Estimated by a model fitted to DFT

{"compound": "P63/mmc C(0001) on Pm-3m HoMg(110)", "method": "ML-predicted r²SCAN+rVV10", "ideal work of separation [J/m^2]": 1}
{"compound": "Pm-3m Pd3Sn(100) on Immm V3B4(110)", "method": "ML-predicted r²SCAN+rVV10", "ideal work of separation [J/m^2]": 3.7}
{"compound": "tungsten diselenide (0001) [P6_3/mmc]/BaCu2O2(001) [I4_1/amd]", "method": "ML-predicted r²SCAN+rVV10", "ideal work of separation [J/m^2]": 0.6}
{"compound": "Co2MnGa(100) [Fm-3m]/praseodymium oxychloride (001) [P4/nmm]", "method": "ML-predicted r²SCAN+rVV10", "remark": "this method failed a lab check: work of separation", "ideal work of separation [J/m^2]": 0.9}
{"compound": "molybdenum diboride (10-14) [R-3m]/tin telluride (111) [Fm-3m]", "method": "ML-predicted r²SCAN+rVV10", "remark": "this method failed a lab check: work of separation", "ideal work of separation [J/m^2]": 1.3}
{"compound": "yttrium chromite (001) [Pnma]/platinum dioxide (100) [Pnnm]", "method": "ML-predicted r²SCAN+rVV10", "ideal work of separation [J/m^2]": 3.4}
{"compound": "ditantalum boride (001) [I4/mcm]/diplatinum silicide (100) [I4/mmm]", "method": "ML-predicted r²SCAN+rVV10", "ideal work of separation [J/m^2]": 4.6}
{"compound": "barium trisulfide (100) [P-42_1m]/cesium dichloroiodide (11-20) [R-3m]", "method": "ML-predicted r²SCAN+rVV10", "ideal work of separation [J/m^2]": 0.3}
{"compound": "potassium(110) [Im-3m]/Gd3NbO7(100) [Cmcm]", "method": "ML-predicted r²SCAN+rVV10", "remark": "this method failed a lab check: work of separation", "ideal work of separation [J/m^2]": 1.5}
{"compound": "Bi2In4S9(100) [P2_1/m]/AlInP2(112) [P-4m2] [zincblende (110)]", "method": "ML-predicted r²SCAN+rVV10", "ideal work of separation [J/m^2]": 0.6}
{"compound": "gallium oxide (0001) [R-3c]/gallium antimonide (100) [F-43m]", "method": "ML-predicted r²SCAN+rVV10", "ideal work of separation [J/m^2]": 1}
{"compound": "tantalum carbide (100) [Fm-3m]/zirconium diboride (0001) [P6/mmm]", "method": "ML-predicted r²SCAN+rVV10", "ideal work of separation [J/m^2]": 3.8}
{"compound": "nickel monosilicide (001) [Pnma]/zinc diphosphide (001) [P4_32_12]", "method": "ML-predicted r²SCAN+rVV10", "remark": "this method failed a lab check: work of separation", "ideal work of separation [J/m^2]": 1.6}
{"compound": "calcium sulfate (010) [Cmcm]/yttrium pyrogermanate (001) [P4_32_12]", "method": "ML-predicted r²SCAN+rVV10", "ideal work of separation [J/m^2]": 1}
{"compound": "NbRh3(100) [Pm-3m]/potassium(100) [Im-3m]", "method": "ML-predicted r²SCAN+rVV10", "ideal work of separation [J/m^2]": 1.4}
{"compound": "R-3m Sr2NI(10-11) on Pmc21 AlGaN2(010) [wurtzite (10-10)]", "method": "ML-predicted r²SCAN+rVV10", "ideal work of separation [J/m^2]": 0.8}